# Machine-learning estimates for possibly hypothetical materials (not calculations)

crystal & space group & functional & Poisson's coefficient ν \\
\hline
Rb$_3$Bi$_2$Cl$_9$ & P$\bar{3}$m1 & ML-r²SCAN+rVV10 & 0.30 \\